Learned estimates of DFT results for real and hypothetical materials (not calculations).

When amorphous SiO2/HfO2 with an oxide layer of 75% Nd and 25% In is calculated with ML-r2SCAN (remark: a learned potential made the glass; this method failed a lab check; the HfO2 is largely crystalline), the ΔV$_{T}$ is -0.490 V.
We ran ML-r2SCAN on amorphous SiO2/HfO2 with an oxide layer of 75% Nb and 25% Th (remark: a learned potential made the glass; this method failed a lab check; the HfO2 is largely crystalline) and found that its ΔV$_{T}$ is -0.201 V.
When (Gd,Li)O$_{x}$-inserted amorphous SiO$_{2}$/HfO$_{2}$ (inserted cations: 75% Gd, 25% Li) is calculated with ML-r2SCAN (remark: a learned potential made the glass; this method failed a lab check; the HfO2 is largely crystalline), the ΔV$_{T}$ is -0.616 V.
When amorphous SiO2/HfO2 with an oxide layer of 75% Ra and 25% Dy is calculated with ML-r2SCAN (remark: a learned potential made the glass; this method failed a lab check; the HfO2 is largely crystalline), the ΔV$_{T}$ is -0.944 V.
When (Gd,Ho)O$_{x}$-inserted amorphous SiO$_{2}$/HfO$_{2}$ (inserted cations: 75% Gd, 25% Ho) is calculated with ML-r2SCAN (remark: a learned potential made the glass; this method failed a lab check; the HfO2 is largely crystalline), the ΔV$_{T}$ is -0.419 V.
We ran ML-r2SCAN on amorphous SiO2/HfO2 with an oxide layer of 75% Ca and 25% Ta (remark: a learned potential made the glass; this method failed a lab check; the HfO2 is largely crystalline) and found that its ΔV$_{T}$ is -0.703 V.
We ran ML-r2SCAN on amorphous SiO2/HfO2 with an oxide layer of 50% Dy and 50% Rb, at 3.6×10¹⁴ cations/cm² (remark: a learned potential made the glass; this method failed a lab check; the HfO2 is largely crystalline) and found that its ΔV$_{T}$ is -1.199 V.
We ran ML-r2SCAN on (B,Pb)O$_{x}$-inserted amorphous SiO$_{2}$/HfO$_{2}$ (inserted cations: 75% B, 25% Pb) (remark: a learned potential made the glass; this method failed a lab check; the HfO2 is largely crystalline) and found that its ΔV$_{T}$ is -0.513 V.
We ran ML-r2SCAN on (Bi,Ce)O$_{x}$-inserted amorphous SiO$_{2}$/HfO$_{2}$ (inserted cations: 75% Bi, 25% Ce) (remark: a learned potential made the glass; this method failed a lab check; the HfO2 is largely crystalline) and found that its ΔV$_{T}$ is -0.640 V.
When (Ac,B)O$_{x}$-inserted amorphous SiO$_{2}$/HfO$_{2}$ (inserted cations: 75% Ac, 25% B) is calculated with ML-r2SCAN (remark: a learned potential made the glass; this method failed a lab check; the HfO2 is largely crystalline), the ΔV$_{T}$ is -0.541 V.
We ran ML-r2SCAN on the a-SiO$_{2}$/a-HfO$_{2}$ heterostructure with a ternary oxide interlayer of 50 cation% Eu and 50 cation% Y at a cation sheet density of 3.6×10¹⁴ cm⁻² (remark: a learned potential made the glass; this method failed a lab check; the HfO2 is largely crystalline) and found that its ΔV$_{T}$ is -0.417 V.
When (Yb,Eu)O$_{x}$-inserted amorphous SiO$_{2}$/HfO$_{2}$ (inserted cations: 75% Yb, 25% Eu) is calculated with ML-r2SCAN (remark: a learned potential made the glass; this method failed a lab check; the HfO2 is largely crystalline), the ΔV$_{T}$ is -0.302 V.
We ran ML-r2SCAN on amorphous SiO2/HfO2 with an oxide layer of Th (remark: a learned potential made the glass; this method failed a lab check; the HfO2 is largely crystalline) and found that its ΔV$_{T}$ is -0.413 V.
When amorphous SiO2/HfO2 with an oxide layer of 50% Al and 50% Ra is calculated with ML-r2SCAN (remark: a learned potential made the glass; this method failed a lab check; the HfO2 is largely crystalline), the ΔV$_{T}$ is -0.607 V.
We ran ML-r2SCAN on (Pa,Sr)O$_{x}$-inserted amorphous SiO$_{2}$/HfO$_{2}$ (inserted cations: 75% Pa, 25% Sr) (remark: a learned potential made the glass; this method failed a lab check; the HfO2 is largely crystalline) and found that its ΔV$_{T}$ is -0.366 V.
We ran ML-r2SCAN on (P,Nb)O$_{x}$-inserted amorphous SiO$_{2}$/HfO$_{2}$ (inserted cations: 75% P, 25% Nb) (remark: a learned potential made the glass; this method failed a lab check; the HfO2 is largely crystalline) and found that its ΔV$_{T}$ is -0.473 V.
We ran ML-r2SCAN on (Y,Sc)O$_{x}$-inserted amorphous SiO$_{2}$/HfO$_{2}$ (inserted cations: 75% Y, 25% Sc) (remark: a learned potential made the glass; this method failed a lab check; the HfO2 is largely crystalline) and found that its ΔV$_{T}$ is -0.332 V.
We ran ML-r2SCAN on (Pr,Tl)O$_{x}$-inserted amorphous SiO$_{2}$/HfO$_{2}$ (inserted cations: 50% Pr, 50% Tl) (remark: a learned potential made the glass; this method failed a lab check; the HfO2 is largely crystalline) and found that its ΔV$_{T}$ is -0.893 V.
When (Al,Pa)O$_{x}$-inserted amorphous SiO$_{2}$/HfO$_{2}$ (inserted cations: 50% Al, 50% Pa) is calculated with ML-r2SCAN (remark: a learned potential made the glass; this method failed a lab check; the HfO2 is largely crystalline), the ΔV$_{T}$ is -0.006 V.
We ran ML-r2SCAN on the a-SiO$_{2}$/a-HfO$_{2}$ heterostructure with a ternary oxide interlayer of 50 cation% Mg and 50 cation% Y at a cation sheet density of 3.6×10¹⁴ cm⁻² (remark: a learned potential made the glass; this method failed a lab check; the HfO2 is largely crystalline) and found that its ΔV$_{T}$ is -0.371 V.
When (Na,Ta)O$_{x}$-inserted amorphous SiO$_{2}$/HfO$_{2}$ (inserted cations: 75% Na, 25% Ta) is calculated with ML-r2SCAN (remark: a learned potential made the glass; this method failed a lab check; the HfO2 is largely crystalline), the ΔV$_{T}$ is -1.332 V.
When amorphous SiO2/HfO2 with an oxide layer of 75% Tb and 25% Rb is calculated with ML-r2SCAN (remark: a learned potential made the glass; this method failed a lab check; the HfO2 is largely crystalline), the ΔV$_{T}$ is -0.819 V.
When the a-SiO$_{2}$/a-HfO$_{2}$ heterostructure with a ternary oxide interlayer of 50 cation% Be and 50 cation% V at a cation sheet density of 10.9×10¹⁴ cm⁻² is calculated with ML-r2SCAN (remark: a learned potential made the glass; this method failed a lab check; the HfO2 is largely crystalline), the ΔV$_{T}$ is -0.007 V.
When the a-SiO$_{2}$/a-HfO$_{2}$ interface with HgO_x interlayer (Hg dose 3.6×10¹⁴ cm⁻²) is calculated with ML-r2SCAN (remark: a learned potential made the glass; this method failed a lab check; the HfO2 is largely crystalline), the ΔV$_{T}$ is -0.661 V.